Surrogate-model predictions for real and hypothetical materials:

With ML-DFT-r2SCAN, we obtain for the (31-1) surface of Mn2FePt8 in C2/m a work function φ of 5.10 eV. Calculations on an α-MoB(001) contact to tetragonal NaMgAs(001) with ML-r2SCAN+rVV10 with HSE06 band edges (remark: this method failed a lab check) yield an n-SBH of 0.59 eV. With ML-DFT-r2SCAN, we obtain for Th3Te in Pbcm, no. 57 a room-temperature resistivity of 76 micro-ohm cm. Calculations on amorphous Y57Ge43 oxide with ML-r2SCAN+rVV10 (remark: a learned potential made the glass) yield a density ρ of 4.96 g cm⁻³. Calculations on β-Al0.75In0.5Ga0.75O3/β-Al0.5Ga1.5O3 on β-Al0.75Ga1.25O3(001) with an ML model of a dielectric-dependent hybrid with spin–orbit coupling (remark: this method failed a lab check) yield a valence band step from β-Al0.5Ga1.5O3 to β-Al0.75In0.5Ga0.75O3 of 0.19 eV. With ML-r2SCAN with HSE06 band edges, we obtain for a N substitutional on O (NO) in sanbornite (BaSi2O5) (remark: further charges may be stable) a (−1/0) defect level above the top of the valence band of 2.61 eV. With ML-r2SCAN+rVV10 with HSE06 band edges, we obtain for Cmcm FeAl6(100) on Fddd RuGa2(001) (remark: this method failed a lab check) an n-SBH of 0.75 eV. With ML-DFT-r2SCAN, we obtain for the La3Cu3Pd2(0 0 1) surface in P4/mmm, no. 123 an E_surf of 0.84 J/m2.